Machine-learning estimates, not calculations

## I4/mcm Ir3Si(101)/F-43m AgI(111)B
ML-predicted r²SCAN+rVV10 results
remark: this method failed a lab check: work of separation
work of separation (WoS): 1.3 J/m²

## Nb(110) on Ta2O5(111) (B-type pentoxide structure)
ML-predicted r²SCAN+rVV10 results
remark: this method failed a lab check: a work of adhesion's change between two substrates
interfacial cleavage energy: 2.14 J/m²

## Pm-3m Ti3AlN(100)/Pm-3m FeNi3(111)
ML-predicted r²SCAN+rVV10 results
work of separation (WoS): 4.16 J/m²

## P4_2/mnm MoO2(100)/Fm-3m ScS(100)
ML-predicted r²SCAN+rVV10 results
work of separation (WoS): 1.8 J/m²